Estimated by a model fitted to DFT

Within surrogate r2SCAN+rVV10, cubic TaN(100) on TiO2(100) [P42/mnm] (remark: this method failed a lab check: work of separation) is found to have a work of separation of 1.98 J/m2. Within surrogate r2SCAN+rVV10, P63/mmc Lu(0001) on P21/m Ir4Si5(001) is found to have a work of separation of 4.37 J/m2. Within surrogate r2SCAN+rVV10, the Zr(0001)/ZrSi2(001) interface (remark: this method has passed no lab check, and failed one on pairs that react) is found to have a work of separation of 3.91 J/m2. PdTe(10-10) on MgCu2(110) was studied in surrogate r2SCAN+rVV10, where its work of separation equals 1.81 J/m2. PbS(111) on Ba2PbO4(001) was studied in surrogate r2SCAN+rVV10, where its work of separation equals 0.56 J/m2. Within surrogate r2SCAN+rVV10, the La(111)/Na2O(111) interface (remark: this method failed a lab check: a work of adhesion's change between two substrates) is found to have a work of separation of 0.85 J/m2. Within surrogate r2SCAN+rVV10, NiAl(110) on BaWO4(001) (remark: this method failed a lab check: work of separation) is found to have a work of separation of 0.64 J/m2. Within surrogate r2SCAN+rVV10, CdF2(111) on CrBr3(0001) is found to have a work of separation of 0.31 J/m2. Within surrogate r2SCAN+rVV10, Fm-3m ThGe(100) on Pm-3m NbRh3(100) is found to have a work of separation of 3.71 J/m2. Fd-3m YIr2(110) on Fd-3m Si(100) was studied in surrogate r2SCAN+rVV10 (remark: this method failed a lab check: work of separation), where its work of separation equals 4.13 J/m2. Within surrogate r2SCAN+rVV10, InTe(100) on WB(001) is found to have a work of separation of 1.52 J/m2. Within surrogate r2SCAN+rVV10, tetragonal MoO2(001) on TbZn(110) is found to have a work of separation of 3.18 J/m2. Within surrogate r2SCAN+rVV10, AlNbO4(20-1) on BaSb2O6(11-20) is found to have a work of separation of 0.72 J/m2. C2/m CuAl(10-1) on C2/m MnPS3(001) was studied in surrogate r2SCAN+rVV10 (remark: this method failed a lab check: work of separation), where its work of separation equals 0.58 J/m2. Within surrogate r2SCAN+rVV10, Cu3Sn(001) on Ni2Ge(101) is found to have a work of separation of 2.58 J/m2. Ag2BaGeS4(100) on SrIn2P2(0001) was studied in surrogate r2SCAN+rVV10, where its work of separation equals 1.25 J/m2. Ni2Si(100) on AlGaN2(010) [wurtzite (10-10)] was studied in surrogate r2SCAN+rVV10 (remark: this method failed a lab check: work of separation), where its work of separation equals 2.66 J/m2. Within surrogate r2SCAN+rVV10, LaRu2(111) on Ta(110) is found to have a work of separation of 3.14 J/m2. Pm-3m MgPd(111) on P63/mmc Ti3Al(0001) was studied in surrogate r2SCAN+rVV10, where its work of separation equals 3.41 J/m2. Within surrogate r2SCAN+rVV10, TaC(100) on LaH2(110) is found to have a work of separation of 1.43 J/m2. LaLuO3(100) on BaSnO3(110) was studied in surrogate r2SCAN+rVV10, where its work of separation equals 2.98 J/m2. Within surrogate r2SCAN+rVV10, HoMg(100) on Cu6Sn5(001) is found to have a work of separation of 2.81 J/m2. Fm-3m NaCl(100) on Pmc21 AlInN2(110) [wurtzite (10-10)] was studied in surrogate r2SCAN+rVV10, where its work of separation equals 0.63 J/m2. P63/mmc Ta2AlC(0001) on P4/mmm K2PdCl4(100) was studied in surrogate r2SCAN+rVV10 (remark: this method failed a lab check: work of separation), where its work of separation equals 1.12 J/m2.